Surrogate-model predictions

P63/mcm Hf5Si3(10-10) on Fd-3m HfMo2(110) / ML-r2SCAN+rVV10 / work of separation: 5.7 J/m²
TiAlN<sub>2</sub>(110) [P4/mmm] [rock salt (100)]/TiNiSn(110) [F-43m] stack / ML-r2SCAN+rVV10 (remark: this method failed a lab check: work of separation) / work of separation: 1.8 J/m²
HfH<sub>2</sub>(112) [I4/mmm]/SrY<sub>2</sub>O<sub>4</sub>(001) [Pnma] stack / ML-r2SCAN+rVV10 (remark: this method failed a lab check: work of separation) / work of separation: 1.7 J/m²
R-3m Ti8C5(01-12) on I4/mmm Sr2ZnN2(001) / ML-r2SCAN+rVV10 (remark: this method failed a lab check: work of separation) / work of separation: 1.1 J/m²
LaPb<sub>3</sub>(110) [Pm-3m]/ScAlO<sub>3</sub>(100) [Pnma] stack / ML-r2SCAN+rVV10 (remark: this method failed a lab check: work of separation) / work of separation: 1.5 J/m²
WTe<sub>2</sub>(001) [Pmn2<sub>1</sub>]/Ni<sub>3</sub>Ge(110) [Pm-3m] stack / ML-r2SCAN+rVV10 / work of separation: 1.7 J/m²
FeSi(110) [P2<sub>1</sub>3]/K<sub>3</sub>AuO(110) [Pm-3m] stack / ML-r2SCAN+rVV10 / work of separation: 1.3 J/m²
HfSi(001) [Pnma]/NbGa<sub>3</sub>(101) [I4/mmm] stack / ML-r2SCAN+rVV10 / work of separation: 2.8 J/m²
Fm-3m Co2FeAl(110) on Fm-3m Rh(111) / ML-r2SCAN+rVV10 / work of separation: 4.8 J/m²
anti-anatase-type Mo<sub>2</sub>N(001)/Ag(111) interface / ML-r2SCAN+rVV10 (remark: this method has passed no lab check, and failed one on pairs that react) / work of separation: 2.3 J/m²
Nb<sub>6</sub>C<sub>5</sub>(11-1) [C2/m]/CuAl(001) [C2/m] stack / ML-r2SCAN+rVV10 / work of separation: 3.3 J/m²
olivine-type BeAl<sub>2</sub>O<sub>4</sub>(101)/Be(0001) interface / ML-r2SCAN+rVV10 (remark: this method failed a lab check: a work of adhesion's change between two substrates) / work of separation: 1.2 J/m²
MoSi-terminated A15-type Mo<sub>3</sub>Si(001)/Sb(0001) interface / ML-r2SCAN+rVV10 (remark: this method has passed no lab check, and failed one on pairs that react) / work of separation: 1.5 J/m²
Co<sub>2</sub>MnGa(110) [Fm-3m]/Ir<sub>2</sub>Si(100) [Pnma] stack / ML-r2SCAN+rVV10 / work of separation: 4.1 J/m²
ErNiSb(110) [F-43m]/MgH<sub>2</sub>(110) [P4<sub>2</sub>/mnm] stack / ML-r2SCAN+rVV10 / work of separation: 1.2 J/m²
Pnma PdGe(011) on Cmcm CrB(010) / ML-r2SCAN+rVV10 / work of separation: 2.9 J/m²
TaRu(110) [P4/mmm]/ThIr<sub>5</sub>(0001) [P6/mmm] stack / ML-r2SCAN+rVV10 / work of separation: 6 J/m²
P63/mmc Ti3Al(20-21) on R-3 CaSnF6(01-12) / ML-r2SCAN+rVV10 (remark: this method failed a lab check: work of separation) / work of separation: 2.6 J/m²
MoO<sub>2</sub>(010) [P2<sub>1</sub>/c]/La<sub>4</sub>Ti<sub>3</sub>O<sub>12</sub>(0001) [R-3] stack / ML-r2SCAN+rVV10 (remark: this method failed a lab check: work of separation) / work of separation: 1.1 J/m²
HfO<sub>2</sub>(210) (polar orthorhombic hafnia type)/Au(111) interface / ML-r2SCAN+rVV10 (remark: this method failed a lab check: a work of adhesion's change between two substrates) / work of separation: 0.9 J/m²
Ba<sub>3</sub>Nb<sub>2</sub>O<sub>8</sub>(01-12) [R-3m]/RuP<sub>2</sub>(001) [Pnnm] stack / ML-r2SCAN+rVV10 / work of separation: 1 J/m²
I4/mmm BaO2(110) on Pnma Ca2Ge(100) / ML-r2SCAN+rVV10 / work of separation: 1 J/m²
Ta-terminated ε-Fe2N-type Ta<sub>2</sub>N(10−11)/Zn(0001) interface / ML-r2SCAN+rVV10 (remark: this method has passed no lab check, and failed one on pairs that react) / work of separation: 3.4 J/m²
ZrMo<sub>2</sub>(111) [Fd-3m]/ZrIr<sub>3</sub>(111) [Pm-3m] stack / ML-r2SCAN+rVV10 / work of separation: 5.7 J/m²